Surrogate-model predictions

ML-estimated HSE06 predicts that the Y_In-Zn_In complex in bixbyite In2O3 has a binding energy for Y_In(0) + Zn_In(+1) → Y_In–Zn_In(+1) of 0.15 eV.
ML-estimated r2SCAN predicts that Cl_O + V_O complex in the +1 charge state in Y2O3 [Ia-3] (bixbyite) has a long-range migration barrier of 2.35 eV.